Estimates, from a fitted model

Columns: ML-estimated band gap [electron volts]; ML-estimated formation enthalpy [eV/atom]; ML-estimated bulk modulus B [GPa]; ML-estimated Debye temperature [K]; ML-estimated elastic modulus E [GPa]
Fe1 In2 Pb1 S5 is 1.13 -0.65 50 230 58
Li1.2Y0.03Ta0.97F6 is 7.66 -3.41 19 250 37.0
PbO0.95S0.05 is 2.10 -1.14 23 160 42.0
Li2H3C3N3O4 is 5.10 -0.96 24 390 36.4
Be0.1Al2Cd0.9S4 is 3.94 -1.22 49 330 62
Ce3GdAl3Te12 is 0.79 -1.18 43 190 49.4
KPRuO4 is 1.87 -2.05 44 350 64
Ba2 Mn3 O18 S5 is 5.79 -2.14 50 370 71
Bi1 Mn1 Sb1 Se6 (P-31c, #163) is 0.68 -0.35 37 170 40.7
Na2Sn2Hg3Se2.4S5.6 is 2.28 -0.57 25 160 28.9
BaCuO3Sc is 3.30 -2.84 110 380 124
Cs2Hf0.06Zr0.94Cl6 is 4.79 -2.33 12 150 18.0
Fe2 O6 Se1 is 2.19 -1.28 120 480 147
GeO0.75Te0.25 is 1.25 -0.97 32 240 46.8
Ba1 Cs1 S3 Yb1 is 2.84 -2.15 36 200 52
C2/c Rb10Ti3Sb10S36 is 1.74 -0.79 20 190 28.0
Sc2Te2.2S0.8O9 is 4.26 -2.23 49 320 67
Ca2CdS3 is 3.31 -1.83 60 310 74
Te3 Yb2 (Fddd, #70) is 0.94 -1.48 44 170 51
K3Ga3Si7S20 is 3.72 -1.04 27 280 40.0
CaZrO0.34S2.66 is 2.33 -2.21 78 350 96
Cl1 O4 Tc3 is 1.48 -1.39 59 300 81
Ag1 Cl2 I1 Rb2 is 3.54 -1.56 18 140 20.2
La0.96Ce0.04P3O9 is 7.92 -2.86 67 410 77